Properties predicted by machine learning for real and hypothetical materials (not simulated directly):

Compound  Symmetry  System  Method  Remark  Result
B2Mg5  Ibam  magnesium vacancy migration, path: the easiest  ML-r²SCAN on a learned potential's paths  -  migration barrier E_m 0.40 eV
Ti2O3(0001) (R-3c) on top of SnO(001) (P4/nmm)  -  -  ML-r²SCAN+rVV10 with HSE06 band edges  this method failed a lab check  n-SBH -0.29 eV
SrNiC2  P31  Li on Sr's site  ML-r²SCAN with HSE06 band edges  further charges may be stable  ε(0/-) − E_v 0.05 eV
MnPd(110) (P4/mmm) on top of AgInSe2(110) (I-42d)  -  -  ML-r²SCAN+rVV10 with HSE06 band edges  this method failed a lab check  n-SBH -0.28 eV
ZnO (zinc oxide)  Fm-3m  zinc vacancy migration, ion charge: 2, path: the easiest  ML-r²SCAN on a learned potential's paths  -  migration barrier E_m 0.87 eV
Fm-3m Al(100) on Pm-3m CsPbBr3(100)  -  -  ML-r²SCAN+rVV10 with HSE06 band edges  this method failed a lab check  n-SBH 0.39 eV
MgPt/HfSiO4 interface  -  -  ML-r2SCAN  a learned potential made the glass; this method failed a lab check  metal gate effective work function 3.95 eV
Ba8AgP5  P2221  neutral Ag vacancy, Ag-rich  ML-r2SCAN  -  defect formation energy 0.34 eV
(1 1 1)-oriented CoTeY4 surface  Pnma  -  ML-r²SCAN+rVV10  -  electron work function 3.00 eV
Ni2Si(101) (Pnma) on top of HfS2(0001) (P-3m1)  -  -  ML-r²SCAN+rVV10 with HSE06 band edges  this method failed a lab check  n-SBH 0.27 eV
a-(SiO2)0.652(TiO2)0.278(Al2O3)0.07  -  -  ML-HSE06  a learned potential made the glass  predicted electronic band gap taking tail states into account 4.57 eV
Al4BaNi  Cmcm  -  ML-r2SCAN  -  Drude plasma energy ħΩ_p 4.39 eV
a-(SiO2)0.901(Al2O3)0.06(B2O3)0.038  -  -  ML-r²SCAN with HSE06's shift  a learned potential made the glass; this method failed a lab check  predicted Tauc-plot optical bandgap 7.50 eV
AgMg2GaTe4  I-42m  Ru on Mg's site  ML-HSE06  further charges may be stable  ε(0/-) − E_v 1.58 eV
AsAu3O3S  Cm  at a temperature of 300 K  ML-r2SCAN  -  lattice thermal conductivity κ_pure of isotopically pure material 1.93 W/m·K
amorphous Al0.6Sn0.4O1.24N0.31 on GaAs  -  -  ML-r²SCAN with hybrid band edges  a learned potential made the glass; this method failed a lab check  electron injection barrier 0.05 eV
CdH6IrNa  F-43m  -  ML-HSE06  -  predicted electronic band gap 4.15 eV
amorphous SiO2/HfO2 gate stack with 10.9×10¹⁴ cations/cm² in its ZrO_x dipole layer  -  -  ML-r2SCAN  a learned potential made the glass; this method failed a lab check; the HfO2 is largely crystalline  Vth change -0.091 V
Li3Rb3Sb2  R-3m  -  ML-HSE06  -  predicted electronic band gap 1.60 eV
ZrO2 (zirconia)  P2_1/c  Sc_Zr  an ML model of the study of a defect (r²SCAN, against HSE06's band edges)  further charges may be stable  defect formation energy for a midgap Fermi level, minimized over the allowed atomic chemical potentials -0.06 eV
(0 0 1)-oriented CrFe2Mn surface  Immm  -  ML-RPBE  -  E_ads of CO (RPBE) -1.69 eV
AgCl6HgRh  C2/c  at a temperature of 300 K  ML-r2SCAN  -  lattice thermal conductivity κ_pure of isotopically pure material 0.59 W/m·K
amorphous Hf82Si9Al9 oxynitride with 35% N  -  -  ML-r²SCAN+rVV10  a learned potential made the glass  ΔE_f -2.88 eV per atom
W3Sb/HfO2 interface  -  -  ML-r2SCAN  a learned potential made the glass  work of separation with slabs frozen at the interface geometry 0.48 J/m^2
In0.125Ga0.875As0.6875P0.3125/In0.625Ga0.375As0.125P0.875 on InAs(110)  -  -  ML-HSE06 with spin–orbit coupling  this method failed a lab check  VBM of the first layer relative to the second layer 0.29 eV
TiB on an AlSb(001) substrate  -  -  ML-r2SCAN  -  interface energy per unit area 1.47 J/m^2
AuBaSbTe3  P2_1/m  -  ML-r²SCAN+rVV10  -  m_h* 0.72 m_e
a-Si9As8Te69S14  -  -  ML-r²SCAN with HSE06's shift  a learned potential made the glass; this method failed a lab check  predicted Tauc-plot optical bandgap 0.68 eV
As8SnZn4  C2/c  zinc vacancy migration, ion charge: 2, path: the easiest  ML-r²SCAN on a learned potential's paths  -  migration barrier E_m 1.20 eV
AlLa3MnSe7  P6_3  at a temperature of 300 K  ML-r²SCAN+rVV10  -  lattice thermal conductivity κ_pure of isotopically pure material 1.25 W/m·K
CoSc5  Cmmm  -  ML-r2SCAN  -  Drude plasma energy ħΩ_p 2.00 eV
amorphous Cu79Zr21  -  -  ML-r2SCAN  a learned potential made the glass  ΔE_f -0.05 eV per atom